Estimated by a model fitted to DFT

According to ML-r²SCAN+rVV10, Pm-3m TiRu(110) on Pnnm NiSb2(101) has an ideal work of separation of 2.67 J/m^2. According to ML-r²SCAN+rVV10, orthorhombic SrHfO3 (010)/spinel ZnRh2O4 (100) has an ideal work of separation of 2.25 J/m^2. At the ML-r²SCAN+rVV10 level, I41/amd Sn(110) on Fm-3m Ni(100) shows an ideal work of separation of 2.94 J/m^2. At the ML-r²SCAN+rVV10 level, cubic NbO (100)/tetragonal Ba2CaWO6 (001) (remark: this method failed a lab check: work of separation) shows an ideal work of separation of 3.91 J/m^2. According to ML-r²SCAN+rVV10, trigonal Ag2F (01-11)/zircon-type CaCrO4 (110) (remark: this method failed a lab check: work of separation) has an ideal work of separation of 0.75 J/m^2. According to ML-r²SCAN+rVV10, monoclinic TaS3 (10-2)/cubic MgAg (100) has an ideal work of separation of 1.62 J/m^2. According to ML-r²SCAN+rVV10, P63/mmc Os(0001) on P-6m2 WC(10-11) has an ideal work of separation of 5.12 J/m^2. According to ML-r²SCAN+rVV10, tetragonal PdHg (101)/orthorhombic K2PtS2 (001) (remark: this method failed a lab check: work of separation) has an ideal work of separation of 0.42 J/m^2. According to ML-r²SCAN+rVV10, the berlinite-type GaPO4 (01−12)/V (110) interface (remark: this method failed a lab check: a work of adhesion's change between two substrates) has an ideal work of separation of 2.43 J/m^2. According to ML-r²SCAN+rVV10, P63/mmc TaS2(0001) on R-3m Pt2Te3(0001) has an ideal work of separation of 0.38 J/m^2. According to ML-r²SCAN+rVV10, the FeSi-type RhSi (110)/Cd (0001) interface (remark: this method has passed no lab check, and failed one on pairs that react) has an ideal work of separation of 1.56 J/m^2. At the ML-r²SCAN+rVV10 level, cation-ordered rock-salt Li3NbO4 (110)/chalcopyrite CuAlTe2 (110) shows an ideal work of separation of 0.79 J/m^2. According to ML-r²SCAN+rVV10, hexagonal CdS (10-10)/cubic CdTe (100) has an ideal work of separation of 0.47 J/m^2. According to ML-r²SCAN+rVV10, PbFCl-type LaSF (101)/tetragonal BiOBr (001) has an ideal work of separation of 0.45 J/m^2. At the ML-r²SCAN+rVV10 level, bct In (101)/rhombohedral RbSmO2 (10-14) (remark: this method failed a lab check: work of separation) shows an ideal work of separation of 0.54 J/m^2. According to ML-r²SCAN+rVV10, Pm-3m YbPd(110) on P63/mmc MoSe2(0001) (remark: this method failed a lab check: work of separation) has an ideal work of separation of 1.13 J/m^2. According to ML-r²SCAN+rVV10, cubic YH2 (111)/trigonal CaI2 (0001) (remark: this method failed a lab check: work of separation) has an ideal work of separation of 0.2 J/m^2. According to ML-r²SCAN+rVV10, rhombohedral Sb2Te3 (0001)/trigonal CaMg2N2 (0001) has an ideal work of separation of 0.5 J/m^2. At the ML-r²SCAN+rVV10 level, t-HfO2 (100)/cubic perovskite RbCaF3 (110) shows an ideal work of separation of 1.57 J/m^2. At the ML-r²SCAN+rVV10 level, Fm-3m Au(100) on Cmcm ZrGe2(010) shows an ideal work of separation of 2.73 J/m^2. According to ML-r²SCAN+rVV10, Pnma Nb2C(201) on C2/m TaSb2(10-1) has an ideal work of separation of 2.21 J/m^2. At the ML-r²SCAN+rVV10 level, hexagonal WB2 (0001)/tetragonal InGaSb2 (100) [zincblende (110)] (remark: this method failed a lab check: work of separation) shows an ideal work of separation of 2.57 J/m^2. According to ML-r²SCAN+rVV10, TaN (10-11) (P-6m2)/zircon-type ZrSiO4 (110) (remark: this method failed a lab check: work of separation) has an ideal work of separation of 2.16 J/m^2. According to ML-r²SCAN+rVV10, tetragonal AgAlS2 (101)/cubic CdS (110) has an ideal work of separation of 0.91 J/m^2. According to ML-r²SCAN+rVV10, I4/mmm TiAl3(101) on Fm-3m Cu(100) has an ideal work of separation of 3.24 J/m^2. According to ML-r²SCAN+rVV10, cubic NaCl (110)/hexagonal PrBr3 (10-11) has an ideal work of separation of 0.25 J/m^2. According to ML-r²SCAN+rVV10, Mn5Si3-type Ti5Si3 (10-10)/face-centered cubic Au (111) has an ideal work of separation of 3.69 J/m^2. At the ML-r²SCAN+rVV10 level, hexagonal NiAs (10-11)/β-Li3Sb (111) (remark: this method failed a lab check: work of separation) shows an ideal work of separation of 1.28 J/m^2. According to ML-r²SCAN+rVV10, Fm-3m Rb2SnCl6(100) on P4/mbm RbAlF4(111) has an ideal work of separation of 0.41 J/m^2. At the ML-r²SCAN+rVV10 level, body-centered cubic Mo (110)/tetragonal RbAgO (101) (remark: this method failed a lab check: work of separation) shows an ideal work of separation of 0.49 J/m^2. At the ML-r²SCAN+rVV10 level, P4/mmm TiAl(110) on Immm K2PtS2(001) (remark: this method failed a lab check: work of separation) shows an ideal work of separation of 0.31 J/m^2. According to ML-r²SCAN+rVV10, the MoSi-terminated A15-type Mo3Si (001)/Zn (0001) interface (remark: this method has passed no lab check, and failed one on pairs that react) has an ideal work of separation of 2.53 J/m^2.